Approximate values: calculated results with some random noise added.

Checked the approximate r2SCAN+rVV10 with HSE06 band edges electron barrier from the lower sheet into the upper for PtTe2 on WTeS and got 0.8 eV.
According to approximate r2SCAN+rVV10 with HSE06 band edges, the electron barrier from the lower sheet into the upper for a zirconium nitride chloride/lead iodide van der Waals heterostructure equals -0.38 eV.
The approximate r2SCAN+rVV10 with HSE06 band edges functional places the electron barrier from the lower sheet into the upper for a WSSe/Mo$_{0.5}$W$_{0.5}$S$_{2}$ van der Waals heterostructure at about 0.89 eV.
Question: For a PtSTe/gallium selenide van der Waals heterostructure, what is the electron barrier from the lower sheet into the upper in approximate r2SCAN+rVV10 with HSE06 band edges? Answer: about -0.1 eV.
For a lead(II) oxide/lead iodide van der Waals heterostructure, we find the approximate r2SCAN+rVV10 with HSE06 band edges electron barrier from the lower sheet into the upper to be about 2.60 eV.
This section concerns an antimony telluride/WSi$_{2}$N$_{4}$ van der Waals heterostructure, whose electron barrier from the lower sheet into the upper in approximate r2SCAN+rVV10 with HSE06 band edges is about -1.3 eV.
Within the approximate r2SCAN+rVV10 with HSE06 band edges approximation, the electron barrier from the lower sheet into the upper for a lead(II) oxide/Mo$_{0.25}$W$_{0.75}$Te$_{2}$ van der Waals heterostructure takes the value 1.17 eV.
Result for a molybdenum diselenide/germanium selenide van der Waals heterostructure, approximate r2SCAN+rVV10 with HSE06 band edges level, electron barrier from the lower sheet into the upper: about -0.2 eV.
For the electron barrier from the lower sheet into the upper of a magnesium hydroxide/indium monoselenide van der Waals heterostructure, approximate r2SCAN+rVV10 with HSE06 band edges yields about 3.07 eV.
Using approximate r2SCAN+rVV10 with HSE06 band edges, we find that the electron barrier from the lower sheet into the upper for a MoSi$_{2}$N$_{4}$/PbFI van der Waals heterostructure is about 0.49 eV.
At the approximate r2SCAN+rVV10 with HSE06 band edges level, the electron barrier from the lower sheet into the upper for a PtSeS/MoSeTe van der Waals heterostructure is -1.30 eV.
The entry for a gallium selenide/MoSSe van der Waals heterostructure records the approximate r2SCAN+rVV10 with HSE06 band edges electron barrier from the lower sheet into the upper as 0.6 eV.
What does approximate r2SCAN+rVV10 with HSE06 band edges give for the electron barrier from the lower sheet into the upper of a hafnium nitride chloride/gallium germanium telluride van der Waals heterostructure? -0.56 eV.
According to approximate r2SCAN+rVV10 with HSE06 band edges, the electron barrier from the lower sheet into the upper for ZrSe2 on GaSe equals about -1.49 eV.
